All values below are estimates from a machine-learned model of what the named method would give, not calculations or measurements. Some random noise has been added.

With surrogate r2SCAN, the segregation energy (final minus initial energy as the dopant leaves the semiconductor interior for the best interface site) for Mg on the Si sublattice at the buried interface of Ta (bcc)-covered Si(001) (remark: an idealized interface) is -3.3 eV.
When an interface between amorphous Ta0.9Nb0.1O2.5 and Si(001) containing a single Cu interstitial (remark: an idealized interface; a learned potential made the glass) is treated with surrogate r2SCAN, the interface segregation energy (referenced to the dopant inside the semiconductor, negative if the best interface site attracts it) is -0.3 eV.
The surrogate r2SCAN number for the interface segregation energy of the Mn_i defect at the interface of Mo2C on SiGe(001) (remark: an idealized interface) is -3.0 eV.
The surrogate r2SCAN prediction for the segregation energy (energy change on moving the dopant from inside the semiconductor to its most stable interface site) of the amorphous Ta0.7La0.3O2.2/Si(001) interface with B on the Si sublattice (remark: an idealized interface; a learned potential made the glass) is about -0.4 eV.
Q: What is the surrogate r2SCAN interfacial segregation energy for an extra Ti atom between lattice sites sitting between the PtIn2 film and the Si(111) surface (remark: an idealized interface)? A: -2.0 eV.
Using surrogate r2SCAN, we find that the interface segregation energy (lowest-energy interface site minus semiconductor bulk site) for an interstitial B atom located at the SiGe(001)/amorphous ScTaO4 boundary (remark: an idealized interface; a learned potential made the glass) is about -2.34 eV.
The surrogate r2SCAN value of the segregation energy (final minus initial energy as the dopant leaves the semiconductor interior for the best interface site) for the W_i defect at the HfGa3/Si(110) interface (remark: an idealized interface) is -1.8 eV.
At the surrogate r2SCAN level, the segregation energy for one B atom in an interstitial position at the junction of V3Si (A15) and SiGe(001) (remark: an idealized interface) is -3.73 eV.
Within surrogate r2SCAN, the dopant segregation energy for interstitial Cu at the junction of NbB (relaxed from COD 1511254) and Si(111) (remark: an idealized interface) comes to about -1.5 eV.
Going by surrogate r2SCAN, the segregation energy per atom (most stable interface position minus a position inside the semiconductor) for substitutional Bi on the Si site at the buried interface of amorphous Al0.6Ti0.4O1.7-covered Si(001) (remark: an idealized interface; a learned potential made the glass) should be about -0.7 eV.
Applied to a single Ag interstitial at an interface site in the NbNi3/Si(111) stack (remark: an idealized interface), surrogate r2SCAN gives the segregation energy (negative when the best interface site is more stable than a site inside the semiconductor) as -2.3 eV.
The surrogate r2SCAN result for the solute segregation energy (energy with the dopant at its preferred interface site less that with it in the semiconductor) of interstitial Zn where Pt2Ge (Fe2P type) meets Si(001) (remark: an idealized interface) is -2.5 eV.
For reference, the surrogate r2SCAN segregation energy (negative when the best interface site is more stable than a site inside the semiconductor) for amorphous Zr0.9Y0.1O1.95 on Si(001) with Hf at an interstitial site at the interface (remark: an idealized interface; a learned potential made the glass) is -1.97 eV.
The dopant segregation energy (positive if the dopant prefers the semiconductor interior to every interface site) obtained with surrogate r2SCAN for Cl at an interstitial site at the interface that SiGe(001) forms with Gd3Si5 (remark: an idealized interface) is -5.2 eV.
We consider one H atom in an interstitial position located at the Ge(001)/Ni2Si (Co2Si type) boundary (remark: an idealized interface), for which the surrogate r2SCAN dopant segregation energy is about -1.4 eV.
We consider C on a host lattice site sitting between the Na film and the Si(001) surface (remark: an idealized interface), for which the surrogate r2SCAN bulk-to-interface segregation energy is -0.2 eV.
